Estimated by a model fitted to DFT

ML-r²SCAN+rVV10 predicts that a film of Li(111) on Ag(100) has a work of interfacial separation of 1.9 J m⁻².
ML-r²SCAN+rVV10 gives Fd-3m C(100) on Fm-3m SrSe(100) a work of interfacial separation of 0.9 J m⁻².